Machine-learning estimates, not calculations

formula, functional, remark, ideal work of separation [J m⁻²]
anti-ThCr2Si2-type Gd2BiO2(101)/tetragonal titanium hydride (112), estimated r2SCAN+rVV10, -, 1.4
P63/mmc LiO(0001) on Immm Rb2PtS2(011), estimated r2SCAN+rVV10, -, 0.8
iridium oxide (101) (rutile type) covered by thallium(0001), estimated r2SCAN+rVV10, "this method has passed no lab check, and failed one on pairs that react", 1.5
orthorhombic zirconium monosilicide (001)/orthorhombic V2MoO8(010), estimated r2SCAN+rVV10, this method failed a lab check: work of separation, 2.8